Estimates, from a fitted model

# ML-estimated bulk modulus B [GPa]; ML-estimated Debye θ [kelvin]; ML-estimated melting point [K]; ML-estimated mean atomic volume [Å³/atom]; ML-estimated Young's modulus [GPa]
Y3Mg4P3Se14S2 = 42.4, 240, 1183, 24.3, 52
Ti$_{5}$Eu$_{5}$O$_{17}$ = 203, 520, 2142, 12.04, 256
HfRu$_{3}$ = 237, 360, 2397, 15.10, 281
BLa2LiO11Si3 = 117, 540, 1718, 12.07, 139
Ca2ZnReO6 = 158, 440, 1640, 11.57, 153
InSb0.95P0.05O4 = 189, 480, 1776, 11.92, 211
GeB = 123, 580, 1251, 13.17, 228
YPt$_{3}$Si = 166, 260, 1802, 16.97, 187
Ag$_{4}$In$_{3}$SbTe$_{8}$ = 39.9, 160, 885, 29.4, 43.2
Ni$_{2}$Mo$_{3}$C$_{0.8}$N$_{0.2}$ = 323, 500, 1819, 12.13, 337
Mo$_{0.1}$W$_{0.9}$O$_{3}$ = 101, 390, 1553, 13.87, 179
Al$_{12}$Pt = 90, 440, 1067, 16.65, 127
ZnP = 80, 380, 1174, 17.48, 123
SrMn$_{2}$(SiO$_{4}$)$_{2}$ = 87, 460, 1682, 12.50, 111
orthorhombic SrHo$_{2}$NiO$_{5}$ (Immm) = 142, 380, 2319, 12.96, 188
CaGa2Si3H6O13 = 69, 490, 1058, 10.59, 87
PrB$_{12}$ = 213, 990, 2393, 8.36, 444
CrO$_{4}$Zn = 77, 430, 1098, 12.48, 98
triclinic Cr$_{4}$P$_{4}$Co (P1) = 137, 530, 1519, 12.68, 248
MnC5AuO5Cl2 = 17.9, 200, 651, 17.96, 22.7
W0.27Mo0.73B2 = 302, 680, 2427, 8.66, 472
monoclinic AgS$_{4}$O$_{8}$ (C2/m) = 22.4, 240, 537, 14.99, 28.2
Y$_{2}$BeS$_{4}$ = 72, 340, 1735, 21.8, 81
EuNi$_{1.2}$Cu$_{0.8}$Ge$_{2}$ = 86, 270, 1379, 17.30, 109